Formula  Theory  Remark  Separation work [J m⁻²]
fergusonite gadolinium niobate (110) covered by silica (101) (I-42d), coincidence cell 2  ML-r²SCAN+rVV10  this method failed a lab check  2.17
Cmcm TiSi2(001) on Fm-3m MgO(100)  ML-r²SCAN+rVV10  this method failed a lab check  0.68